Estimated by a model fitted to DFT

Calculations on the monoclinic Pt3Si (10-1)/rhombohedral BiAlO3 (11-20) interface with ML-predicted r²SCAN+rVV10 (remark: this method failed a lab check: work of separation) yield a W_sep of 2.23 J/m².
With ML-predicted r²SCAN+rVV10, we obtain for P-1 CaGe2O5(010) on C2/m MgV2O6(001) a W_sep of 1.05 J/m².
Calculations on the hexagonal Ho (0001)/NaCl-type NdTe (100) interface with ML-predicted r²SCAN+rVV10 yield a W_sep of 1.68 J/m².
Calculations on I-42m Cu2CdGeSe4(001) on I4/mmm KrF2(112) with ML-predicted r²SCAN+rVV10 yield a W_sep of 0.56 J/m².
Calculations on Zn(0001) on BaO-ended BaZrO3(001) (cubic perovskite structure) with ML-predicted r²SCAN+rVV10 (remark: this method failed a lab check: a work of adhesion's change between two substrates) yield a W_sep of 0.79 J/m².
Calculations on the rutile IrO2 (100)/tetragonal MnIr (112) interface with ML-predicted r²SCAN+rVV10 yield a W_sep of 3.49 J/m².
With ML-predicted r²SCAN+rVV10, we obtain for Ru (0001) on a MnP-structured NiGe (111) substrate (remark: this method has passed no lab check, and failed one on pairs that react) a W_sep of 3.89 J/m².
With ML-predicted r²SCAN+rVV10, we obtain for the hexagonal Dy (10-11)/CrB-type TaB (010) interface a W_sep of 3.88 J/m².
Calculations on P63/mmc AuSn(0001) on F-43m ZnS(111)A with ML-predicted r²SCAN+rVV10 (remark: this method failed a lab check: work of separation) yield a W_sep of 1.22 J/m².
Calculations on Pm-3m YAg(100) on Fm-3m RbBr(100) with ML-predicted r²SCAN+rVV10 (remark: this method failed a lab check: work of separation) yield a W_sep of 0.34 J/m².
With ML-predicted r²SCAN+rVV10, we obtain for Pm-3m SrHg(100) on Fm-3m NaI(100) (remark: this method failed a lab check: work of separation) a W_sep of 0.35 J/m².
Calculations on the β-Ta2N (0001)/cubic HfB12 (111) interface with ML-predicted r²SCAN+rVV10 yield a W_sep of 8.85 J/m².
Calculations on TiAl (101) on a litharge-structured PbO (001) substrate with ML-predicted r²SCAN+rVV10 (remark: this method failed a lab check: a work of adhesion's change between two substrates) yield a W_sep of 0.59 J/m².
With ML-predicted r²SCAN+rVV10, we obtain for the cubic ThN (100)/orthorhombic ZrGe2 (010) interface a W_sep of 3.24 J/m².
With ML-predicted r²SCAN+rVV10, we obtain for the tetragonal LaCuOSe (102)/tetragonal PrOCl (001) interface a W_sep of 0.62 J/m².
Calculations on the hexagonal Hf5Si3 (10-10)/cubic YB12 (100) interface with ML-predicted r²SCAN+rVV10 yield a W_sep of 4.59 J/m².
Calculations on the C15 YRh2 (111)/trigonal Te (10-10) interface with ML-predicted r²SCAN+rVV10 (remark: this method failed a lab check: work of separation) yield a W_sep of 2.8 J/m².
Calculations on the fcc Au (110)/rhombohedral NiBr2 (0001) interface with ML-predicted r²SCAN+rVV10 (remark: this method failed a lab check: work of separation) yield a W_sep of 0.47 J/m².
With ML-predicted r²SCAN+rVV10, we obtain for I4/mcm Ir3Si(001) on P6/mmm ScB2(11-20) a W_sep of 5.27 J/m².
With ML-predicted r²SCAN+rVV10, we obtain for the cubic TiN (100)/orthorhombic GeS (001) interface (remark: this method failed a lab check: work of separation) a W_sep of 0.56 J/m².
Calculations on Pnma Pt2Ge3(201) on P4/mmm TaRu(110) with ML-predicted r²SCAN+rVV10 yield a W_sep of 3.7 J/m².
With ML-predicted r²SCAN+rVV10, we obtain for Na (110) on a TaN (10−11) (ε-TaN type) substrate (remark: this method has passed no lab check, and failed one on pairs that react) a W_sep of 1.42 J/m².
With ML-predicted r²SCAN+rVV10, we obtain for the NaCl-type NdS (100)/chalcopyrite CuAlTe2 (001) interface (remark: this method failed a lab check: work of separation) a W_sep of 0.85 J/m².
Calculations on the cubic Ir (100)/loellingite FeAs2 (101) interface with ML-predicted r²SCAN+rVV10 (remark: this method failed a lab check: work of separation) yield a W_sep of 3.73 J/m².
With ML-predicted r²SCAN+rVV10, we obtain for the α-Ga (001)/hexagonal NbN (10-11) interface a W_sep of 2.87 J/m².
With ML-predicted r²SCAN+rVV10, we obtain for Pnna GeAsSe(001) on I4/mmm Ba2HfS4(001) a W_sep of 0.32 J/m².
With ML-predicted r²SCAN+rVV10, we obtain for Fm-3m HgF2(110) on Fm-3m K2PtCl6(110) a W_sep of 0.23 J/m².
Calculations on the hexagonal WC (10-10)/cubic BaSnO3 (110) interface with ML-predicted r²SCAN+rVV10 (remark: this method failed a lab check: work of separation) yield a W_sep of 1.9 J/m².
Calculations on the orthorhombic Ni2Ge (001)/tetragonal Sr4As2O (001) interface with ML-predicted r²SCAN+rVV10 (remark: this method failed a lab check: work of separation) yield a W_sep of 1.78 J/m².
Calculations on Fm-3m CoSi2(110) on Fm-3m Cu(111) with ML-predicted r²SCAN+rVV10 yield a W_sep of 3.3 J/m².
With ML-predicted r²SCAN+rVV10, we obtain for Ibam Ti6Ge5(010) on R-3m NaTmS2(10-14) (remark: this method failed a lab check: work of separation) a W_sep of 1.08 J/m².
Calculations on the tetragonal TaAs (101)/hexagonal TiB2 (10-11) interface with ML-predicted r²SCAN+rVV10 yield a W_sep of 2.69 J/m².